amorphous titanium hafnium zirconium lanthanum oxide (Ti₀.₃₁Hf₀.₂₆Zr₀.₂₆La₀.₁₇O₁.₉₁₅) / ML-r²SCAN with HSE06's shift (remark: a learned potential made the glass; this method failed a lab check) / predicted optical band gap (Tauc) 4.45 eV
amorphous Si46Ba41B13 oxide / ML-r²SCAN with HSE06's shift (remark: a learned potential made the glass; this method failed a lab check) / predicted optical band gap (Tauc) 6.03 eV